# ML estimates (not calculations)

Crystal	Space group	System	Theory	Heat of solution from its element [eV]
bcc Nb	-	dilute Ge impurity	ML-DFT (r2SCAN)	-1.02
Ca	Im-3m	dilute Li solute	ML-DFT (r2SCAN)	0.44
bcc V	-	dilute Mn impurity	ML-DFT (r2SCAN)	-0.34
Rh	R-3m	dilute Zr solute	ML-r2SCAN+rVV10	-2.16
face-centered cubic Ag	-	dilute Mn impurity	ML-DFT (r2SCAN)	0.21
tetragonal Pt	I4₁/amd	dilute Ta impurity	ML-DFT (r2SCAN)	-3.85
Mo	Im-3m	dilute Zr solute	ML-DFT (r2SCAN)	-0.18
Ir	Fm-3m	dilute Ti solute	ML-DFT (r2SCAN)	-2.86
Mn	Im-3m	dilute Mg solute	ML-DFT (r2SCAN)	0.43
Ti	P63/mmc	dilute Bi solute	ML-DFT (r2SCAN)	-0.36
hexagonal Zr	P6/mmm	dilute Ga impurity	ML-DFT (r2SCAN)	-0.85
body-centered cubic Pd	-	dilute Se impurity	ML-DFT (r2SCAN)	-0.12
hexagonal Hf	P6₃/mmc	dilute Ge impurity	ML-DFT (r2SCAN)	-0.63
hexagonal Sc	P6/mmm	dilute Mg impurity	ML-DFT (r2SCAN)	0.01
rhombohedral Bi	R-3m	dilute Sn impurity	ML-r2SCAN+rVV10	0.24
hexagonal Ni	P6₃/mmc	dilute Sb impurity	ML-DFT (r2SCAN)	0.06
cubic Al	Fm-3m	dilute Si impurity	ML-DFT (r2SCAN)	0.66